NdKSe2 (space group No. 166) | ML-r2SCAN+rVV10 (remark: 4f levels left out) | estimated electronic band gap Eg with SOC included: 2.06 eV
Bi2ErO4Br (space group No. 123) | ML-HSE06 hybrid DFT (remark: 4f levels left out) | estimated electronic band gap Eg with SOC included: 2.13 eV
Y6GeAu2S3 (space group No. 12) | ML-HSE06 hybrid DFT | estimated electronic band gap Eg with SOC included: 0.00 eV
NbFeTe6 (space group No. 148) | ML-r2SCAN meta-GGA | estimated electronic band gap Eg with SOC included: 0.00 eV
PdTiF6 (space group P-31c) | ML-r2SCAN meta-GGA | estimated electronic band gap Eg with SOC included: 2.11 eV
BiHf7Ge7GaO32 (space group No. 111) | ML-HSE06 hybrid DFT | estimated electronic band gap Eg with SOC included: 3.13 eV
YNbO4 (yttrium niobate) (space group No. 141) | ML-HSE06 hybrid DFT | estimated electronic band gap Eg with SOC included: 5.58 eV
BiInCa2P (space group No. 11) | ML-r2SCAN+rVV10 | estimated electronic band gap Eg with SOC included: 0.00 eV
Mo13Au9Y4 (space group No. 187) | ML-r2SCAN meta-GGA | estimated electronic band gap Eg with SOC included: 0.00 eV
F2CO (space group P-4m2) | ML-HSE06 hybrid DFT | estimated electronic band gap Eg with SOC included: 8.70 eV
Tc3Re3P14 (space group No. 14) | ML-r2SCAN meta-GGA | estimated electronic band gap Eg with SOC included: 0.12 eV
Zr3RuIr2Ga3 (space group P-62m) | ML-r2SCAN meta-GGA | estimated electronic band gap Eg with SOC included: 0.00 eV
RbAgHfSe3 (space group P21/m) | ML-HSE06 hybrid DFT | estimated electronic band gap Eg with SOC included: 1.33 eV
Sr4Ta4NiO15 (space group P-1) | ML-GW (G0W0@r2SCAN) | estimated electronic band gap Eg with SOC included: 4.19 eV
Ba6AgAu5 (space group Immm) | ML-r2SCAN meta-GGA | estimated electronic band gap Eg with SOC included: 0.00 eV
Cu4Al2Mn3ScSr (space group No. 166) | ML-r2SCAN meta-GGA | estimated electronic band gap Eg with SOC included: 0.00 eV
SnBr4 (tin tetrabromide) (space group No. 215) | ML-r2SCAN+rVV10 | estimated electronic band gap Eg with SOC included: 2.35 eV
InBa2KTe3 (space group No. 156) | ML-HSE06 hybrid DFT | estimated electronic band gap Eg with SOC included: 1.73 eV
AmMn3Sr4O12 (space group No. 166) | ML-r2SCAN+U | estimated electronic band gap Eg with SOC included: 0.80 eV
SnHgMgO4 (space group No. 82) | ML-r2SCAN+rVV10 | estimated electronic band gap Eg with SOC included: 1.23 eV
CdPbTeO6 (space group No. 150) | ML-HSE06 hybrid DFT | estimated electronic band gap Eg with SOC included: 2.04 eV
Tl2ThSe3 (space group C2/m) | ML-r2SCAN+rVV10 | estimated electronic band gap Eg with SOC included: 1.82 eV
PtCeSb (space group No. 186) | ML-r2SCAN meta-GGA | estimated electronic band gap Eg with SOC included: 0.00 eV
Pd3Ca7 (space group No. 186) | ML-r2SCAN meta-GGA | estimated electronic band gap Eg with SOC included: 0.00 eV
Nb14TiGe (space group No. 123) | ML-r2SCAN meta-GGA | estimated electronic band gap Eg with SOC included: 0.00 eV
Cs14CuNi6Te3Au4O26 (space group No. 8) | ML-r2SCAN+U | estimated electronic band gap Eg with SOC included: 1.41 eV
Sn2CoCaF8 (space group No. 11) | ML-r2SCAN+U | estimated electronic band gap Eg with SOC included: 3.49 eV
C10H9RuO3 (space group No. 2) | ML-HSE06 hybrid DFT | estimated electronic band gap Eg with SOC included: 3.37 eV
Ca5Te8Pb8Se2S3 (space group No. 2) | ML-r2SCAN+rVV10 | estimated electronic band gap Eg with SOC included: 0.65 eV
Ac2MgSe4 (space group No. 12) | ML-r2SCAN+rVV10 | estimated electronic band gap Eg with SOC included: 1.76 eV
Pu2CuTl3Br9 (space group No. 164) | ML-r2SCAN+U | estimated electronic band gap Eg with SOC included: 0.11 eV
Sr3Sb2Te2S4 (space group No. 166) | ML-r2SCAN+rVV10 | estimated electronic band gap Eg with SOC included: 0.75 eV